Machine-learning estimates, not calculations

Ge-I, pair made of an interstitial Li atom and an interstitial Li atom / surrogate HSE (remark: shallow levels aren't counted) / (0/2+) transition level above the valence band 0.63 eV
tetragonal GeO2, pair made of an interstitial H atom and a Mg atom occupying a Ge lattice site / ML-predicted HSE (remark: shallow levels aren't counted) / (0/+) donor level above the valence band 0.54 eV